Neural-network predictions for possibly hypothetical materials.

ML-r2SCAN with HSE06's shift run on amorphous Zr63Al23Hf9Y5 oxide (remark: a learned potential made the glass; this method failed a lab check) finished: estimated Tauc gap = 5.24 eV
ML-r2SCAN meta-GGA run on AgInSiS₄ (I-4, #82), absolute temperature 300 K finished: isotopically pure lattice thermal conductivity = 2.06 W/(m K)